{"formula": "monoclinic Mg₁₈Nb₇O₄₈Ru₇(111) surface", "sg": "C2/m, No. 12", "xc": "ML-r2SCAN", "work function [eV]": 4.51}
{"formula": "platinum containing dissolved gallium at 750 kelvin", "xc": "ML-r2SCAN", "intergranular segregation free energy [eV]": -0.09}
{"formula": "Ga2TiO2", "sg": "Cm", "case": "(110) surface", "xc": "ML-r2SCAN", "surface formation energy [J m⁻²]": 0.63}
{"formula": "monoclinic Ga₃MgN₁₂P₃Zn₅", "sg": "Pc, No. 7", "xc": "ML-r2SCAN", "electronic dielectric permittivity εel (r2SCAN meta-GGA)": 4.94}